AcUN₃ in R3̄c, neutral V_U center, U-rich / ML-r2SCAN / formation enthalpy: 10.8 eV
Sc₂CuS in R3̄m, neutral V_Cu center, Cu-rich / ML-r2SCAN / formation enthalpy: 0.5 eV